ML estimates (not simulated directly).

With ML-r2SCAN meta-GGA, we obtain for the (010) surface of FeRh2 (Cmmm) a workfunction of 4.77 eV.
Calculations on Pm-3m HoHg(100) on Cmc21 Si2N2O(110) with ML-r2SCAN+rVV10 (remark: this method failed a lab check) yield a W_sep of 3.05 J m-2.